{"formula": "MgGd2HfO6", "sg": "R3", "xc": "ML-r²SCAN", "average phonon frequency [1/cm]": 322}
{"formula": "Al6Ba", "sg": "#125", "xc": "ML-r²SCAN", "interband imaginary permittivity ε″ at 5 eV": 3.58}